Rough figures, taken from calculations and perturbed at random

3C-SiC, Si vacancy beside a V_Si vacancy | approximate HSE06 (remark: v_Si–v_Si(0) can rearrange into a lower defect; v_Si can rearrange into a lower defect) | binding energy for all-neutral constituents: -0.09 eV
α-GaN, one As atom in place of a host N atom paired with the O-on-N substitution at nearest-neighbour distance | approximate HSE06 | binding energy (positive if they attract) (Fermi level at mid-gap): 0.26 eV